Estimates, from a fitted model

Assume the ML-estimated in-plane lattice constant of LiO6STa (R3) is 0.592 nm. Assume the ML-estimated in-plane lattice constant of Cs0.019K0.931Ni2Se2 (I4/mmm) is 0.348 nm. Assume the ML-estimated in-plane lattice constant of La2Pb3 (P4/mbm) is 0.90 nm. Assume the ML-estimated in-plane lattice constant of Co2O11Os4Pb (P63/mmc) is 0.80 nm.